Estimated by a model fitted to DFT

1. rock salt tantalum monocarbide, vacancy-assisted diffusion of substitutional Cu on C sites: ML-r²SCAN migration barrier 3.89 eV
2. zinc blende indium(III) phosphide, interstitial vanadium diffusion, q = +1: estimated r²SCAN migration barrier 1.04 eV
3. rutile stannic oxide, Kᵢ migration, q = +1: surrogate r²SCAN migration barrier 0.5 eV
4. cuprite copper(I) oxide, Siᵢ migration, q = -2: surrogate HSE06 migration barrier 0.68 eV
5. zinc blende ZnTe, Taᵢ migration, q = +3: surrogate r²SCAN migration barrier 1.48 eV
6. zircon-type ZrSiO₄, Tiᵢ migration, q = +3: estimated r²SCAN migration barrier 0.55 eV
7. orthorhombic disilicon dinitride oxide, Asᵢ migration, q = 0: surrogate HSE06 migration barrier 0.65 eV
8. Ge (Fd-3m), Sr migration by the vacancy mechanism, diamond-cubic, on Ge's site, paired with a vacancy of Ge, charge +2: ML-estimated HSE06 migration barrier 2.31 eV
9. Ag (Fm-3m), Zr migration by the vacancy mechanism, fcc, on Ag's site, paired with a vacancy of Ag: ML-r²SCAN migration barrier 0.7 eV
10. SiC (P63mc), Sc migration by the interstitial mechanism, 4H, charge +1: surrogate HSE06 migration barrier 2.67 eV
11. diamond-cubic carbon, Cdᵢ migration, q = +2: ML-r²SCAN migration barrier 2.86 eV
12. Ir (Fm-3m), B migration by the interstitial mechanism, fcc: ML-estimated r²SCAN migration barrier 1.29 eV
13. Al2O3 (C2/m), P migration by the vacancy mechanism, θ-phase, on O's site, paired with a vacancy of O, charge +3: ML-predicted HSE06 migration barrier 2.59 eV
14. bixbyite yttria, Hfᵢ migration, q = +4: ML-estimated r²SCAN migration barrier 2.04 eV
15. anatase titania, Mnᵢ migration, q = +2: surrogate r²SCAN migration barrier 0.84 eV
16. monoclinic zirconium dioxide, interstitial vanadium diffusion, q = +3: ML-estimated r²SCAN migration barrier 2.35 eV